According to ML-RPBE, the (103) surface plane of Er5Al2Tl5Zn3 intermetallic [Immm] has an oxygen adsorption energy calculated with the RPBE functional of -2.35 eV.

At the ML-RPBE level, the (001) In6Ga9As13P2 surface [P43] shows a RPBE adsorption energy of NH2 of 0.29 eV.

At the ML-r2SCAN meta-GGA level, the (010) surface of Ag2SiSe3 [Imm2] shows a r²SCAN adsorption energy of H of 0.79 eV.

According to an ML model of the study of adsorption in HSE06 (starting from r²SCAN's structures), the (131) surface plane of PdNb5C6 (palladium niobium carbide) [C2/m] has an OH adsorption energy (HSE06) of -0.11 eV.